Estimates from a network trained on simulations for possibly hypothetical materials

ML-r²SCAN+rVV10 with HSE06 band edges gives the α-Li3N(10-10)/rutile CoF2(100) heterointerface a VBO (Li3N relative to CoF2) of 2.65 eV.
ML-r²SCAN+rVV10 with HSE06 band edges predicts that the orthorhombic Ca2Si(011)/monoclinic InNbO4(110) heterointerface has a VBO (Ca2Si relative to InNbO4) of 4.19 eV.
ML-r²SCAN+rVV10 with HSE06 band edges predicts that R-3m KLuS2(10-14) on C2/c YNbO4(010) has a VBO (KLuS2 relative to YNbO4) of 2.92 eV.
ML-r²SCAN+rVV10 with HSE06 band edges gives the hexagonal MnTe(0001)/trigonal MgI2(0001) heterointerface a VBO (MnTe relative to MgI2) of 1.10 eV.
ML-r²SCAN+rVV10 with HSE06 band edges gives the monoclinic SrNb2O6(101)/hexagonal PbI2(0001) [4H polytype] heterointerface a VBO (SrNb2O6 relative to PbI2) of -1.42 eV.
ML-r²SCAN+rVV10 with HSE06 band edges gives the hexagonal MgTe(11-20)/half-Heusler DyNiSb(100) heterointerface (remark: 4f levels left out) a VBO (MgTe relative to DyNiSb) of -1.85 eV.
ML-r²SCAN+rVV10 with HSE06 band edges predicts that the stannite Cu2CdGeTe4(110)/trigonal SiO2(10-11) heterointerface, lattice match 2 has a VBO (Cu2CdGeTe4 relative to SiO2) of 4.37 eV.
ML-r²SCAN+rVV10 with HSE06 band edges predicts that Pnma YCuS2(100) on Cmcm GeSe(111), fit 2 has a VBO (YCuS2 relative to GeSe) of -1.27 eV.
ML-r²SCAN+rVV10 with HSE06 band edges gives I41/amd Mg2NF(001) on R-3m LaSb5O12(10-14) a VBO (Mg2NF relative to LaSb5O12) of 2.02 eV.
ML-r²SCAN+rVV10 with HSE06 band edges predicts that P63/mmc BN(0001) on R-3m AgInO2(11-20) has a VBO (BN relative to AgInO2) of -1.02 eV.
ML-r²SCAN+rVV10 with HSE06 band edges predicts that the monoclinic CuNbO3(021)/tetragonal HgI2(001) heterointerface has a VBO (CuNbO3 relative to HgI2) of 0.02 eV.
ML-r²SCAN+rVV10 with HSE06 band edges gives F-43m CuBr(110) on R-3m RbYS2(10-14) a VBO (CuBr relative to RbYS2) of 0.73 eV.
ML-r²SCAN+rVV10 with HSE06 band edges predicts that the TiO2(110) (P42/mnm)/tetragonal PtS(110) heterointerface has a VBO (TiO2 relative to PtS) of -2.36 eV.
ML-r²SCAN+rVV10 with HSE06 band edges gives the orthorhombic Sr3P4(110)/cubic Si(100) heterointerface, lattice match 3 a VBO (Sr3P4 relative to Si) of -0.23 eV.
ML-r²SCAN+rVV10 with HSE06 band edges predicts that F-43m CdTe(111)B on R-3c Cr2O3(0001) has a VBO (CdTe relative to Cr2O3) of 1.19 eV.
ML-r²SCAN+rVV10 with HSE06 band edges gives the tetragonal BaS3(001)/cubic ZnSe(110) heterointerface a VBO (BaS3 relative to ZnSe) of -0.61 eV.
ML-r²SCAN+rVV10 with HSE06 band edges gives the hexagonal MoTe2(0001)/cubic CaS(100) heterointerface a VBO (MoTe2 relative to CaS) of 0.45 eV.
ML-r²SCAN+rVV10 with HSE06 band edges predicts that the Ruddlesden-Popper Ba2ZrS4(001)/NaCl-type HoN(100) heterointerface (remark: 4f levels left out) has a VBO (Ba2ZrS4 relative to HoN) of -1.12 eV.
ML-r²SCAN+rVV10 with HSE06 band edges predicts that the β-Mg2Si(111)/paraelectric BaAl2O4(0001) heterointerface has a VBO (Mg2Si relative to BaAl2O4) of 4.58 eV.
ML-r²SCAN+rVV10 with HSE06 band edges gives the tetragonal HfO2(100)/orthorhombic Ag2GeO3(001) heterointerface a VBO (HfO2 relative to Ag2GeO3) of -1.39 eV.
ML-r²SCAN+rVV10 with HSE06 band edges gives the TiO2(112) (I41/amd)/TiO2(100) (P42/mnm) heterointerface a VBO (film relative to the substrate) of -0.33 eV.
ML-r²SCAN+rVV10 with HSE06 band edges gives the trigonal SrMg2As2(0001)/rhombohedral Cs2O(0001) heterointerface a VBO (SrMg2As2 relative to Cs2O) of -1.01 eV.
ML-r²SCAN+rVV10 with HSE06 band edges predicts that the cubic NaBr(100)/rhombohedral NaYS2(10-14) heterointerface has a VBO (NaBr relative to NaYS2) of -1.25 eV.
ML-r²SCAN+rVV10 with HSE06 band edges predicts that the cubic BeS(110)/rhombohedral Ca2Pt3O8(0001) heterointerface has a VBO (BeS relative to Ca2Pt3O8) of -2.32 eV.